Rough figures, taken from calculations and perturbed at random

{"compound": "TiO2", "system": "+5 state of As(i), rutile", "method": "approximate r2SCAN", "remark": "The test that the top is a first-order saddle didn't settle", "kinetic barrier to long-range diffusion (along [0 0 1]) [eV]": 0.76}